Estimated by a model fitted to DFT

| Compound | Theory | Remark | Ideal work of separation [J m-2] |
|---|---|---|---|
| body-centered cubic Li(100) with a tetragonal Ta<sub>4</sub>N<sub>5</sub>(100) overlayer | ML-estimated r²SCAN+rVV10 | - | 2.53 |
| tetragonal TmOI(001) with a tetragonal CuAu(101) overlayer | ML-estimated r²SCAN+rVV10 | this method failed a lab check: work of separation | 0.45 |
| interface between Rh(001) and O-ended PtCoO<sub>2</sub>(0001) | ML-estimated r²SCAN+rVV10 | this method has passed no lab check, and failed one on pairs that react | 3.2 |
| interface between Cr(110) and polar orthorhombic hafnia-type HfO<sub>2</sub>(210) | ML-estimated r²SCAN+rVV10 | this method failed a lab check: a work of adhesion's change between two substrates | 1.74 |
| Hf(0001) on Ca-ended CaTiO3(010) (orthorhombic perovskite structure) | ML-estimated r²SCAN+rVV10 | this method failed a lab check: a work of adhesion's change between two substrates | 1.56 |
| Fm-3m CoSi2(110) on Pm-3m LuMg(100) | ML-estimated r²SCAN+rVV10 | - | 3.68 |
| chalcopyrite AgAlTe<sub>2</sub>(110) with a half-Heusler TmNiSb(110) overlayer | ML-estimated r²SCAN+rVV10 | - | 1.53 |
| rhombohedral ZnPtF<sub>6</sub>(01-12) with a rhombohedral LaAlO<sub>3</sub>(11-20) overlayer | ML-estimated r²SCAN+rVV10 | - | 1.15 |
| Immm V3B4(001) on C2/m AlWO4(20-1) | ML-estimated r²SCAN+rVV10 | this method failed a lab check: work of separation | 2.12 |
| Pnma NaMgF3(101) on Pnma Ba3GeO(010) | ML-estimated r²SCAN+rVV10 | - | 0.88 |
| rhombohedral RbTbSe<sub>2</sub>(10-11) with a tetragonal TaRu(111) overlayer | ML-estimated r²SCAN+rVV10 | this method failed a lab check: work of separation | 1.5 |
| I4/mcm Mo5Ge3(110) on P-6m2 WC(10-10) | ML-estimated r²SCAN+rVV10 | - | 4.24 |
| cubic ZnAl<sub>2</sub>O<sub>4</sub>(110) with a L12-ordered CuAu<sub>3</sub>(110) overlayer | ML-estimated r²SCAN+rVV10 | this method failed a lab check: work of separation | 1.36 |
| cubic FeSi(100) with a hexagonal NbN(10-10) overlayer | ML-estimated r²SCAN+rVV10 | this method failed a lab check: work of separation | 2.55 |
| body-centered cubic Na(110) with a monoclinic CuAl(001) overlayer | ML-estimated r²SCAN+rVV10 | - | 1.4 |
| tetragonal CuGaTe<sub>2</sub>(110) with an A15 Nb<sub>3</sub>Au(110) overlayer | ML-estimated r²SCAN+rVV10 | this method failed a lab check: work of separation | 2.62 |
| cubic Nb<sub>3</sub>Al<sub>2</sub>C(100) with a cubic PdCu<sub>3</sub>(100) overlayer | ML-estimated r²SCAN+rVV10 | - | 3.83 |
| Fm-3m KBr(100) on F-43m NdPdBi(110) | ML-estimated r²SCAN+rVV10 | - | 0.47 |
| R-3m LiPb(10-11) on Pbcn V2C(110) | ML-estimated r²SCAN+rVV10 | - | 2.69 |
| tetragonal LaCuOS(001) with a fcc Cu(100) overlayer | ML-estimated r²SCAN+rVV10 | this method failed a lab check: work of separation | 1.89 |
| tetragonal SnO<sub>2</sub>(101) with a hexagonal NbN(10-12) overlayer | ML-estimated r²SCAN+rVV10 | this method failed a lab check: work of separation | 4.78 |
| cubic CdS(110) with an orthorhombic Sr<sub>3</sub>P<sub>4</sub>(100) overlayer | ML-estimated r²SCAN+rVV10 | - | 0.8 |
| C2/m Pt3Si(11-1) on P63/mmc MoTe2(0001) | ML-estimated r²SCAN+rVV10 | this method failed a lab check: work of separation | 1.02 |
| α-Ge<sub>3</sub>N<sub>4</sub>(10-10) with a tetragonal Ta<sub>2</sub>Si(101) overlayer | ML-estimated r²SCAN+rVV10 | this method failed a lab check: work of separation | 4.14 |
| cubic ThN(111) with a tetragonal CoGa<sub>3</sub>(100) overlayer | ML-estimated r²SCAN+rVV10 | - | 3.03 |
| CsCl-type PrMg(110) with a delafossite PtCoO<sub>2</sub>(01-12) overlayer | ML-estimated r²SCAN+rVV10 | - | 3.35 |
| hexagonal CdSe(0001)B with a trigonal BaMg<sub>2</sub>As<sub>2</sub>(0001) overlayer | ML-estimated r²SCAN+rVV10 | - | 1.03 |
| orthorhombic Pb<sub>3</sub>O<sub>4</sub>(100) with an orthorhombic Ca<sub>2</sub>SnO<sub>4</sub>(101) overlayer | ML-estimated r²SCAN+rVV10 | - | 0.99 |
| Ibam V6Si5(010) on P63/mmc Hf(10-11) | ML-estimated r²SCAN+rVV10 | - | 4.32 |
| interface between CuPd(110) and Al-ended Ti<sub>3</sub>AlC<sub>2</sub>(0001) | ML-estimated r²SCAN+rVV10 | this method has passed no lab check, and failed one on pairs that react | 3.98 |
| Fm-3m TiC(100) on P4/nmm SrHCl(001) | ML-estimated r²SCAN+rVV10 | this method failed a lab check: work of separation | 0.28 |
| Pnma Ni2Ge(101) on P63/mmc Cd(0001) | ML-estimated r²SCAN+rVV10 | - | 1.8 |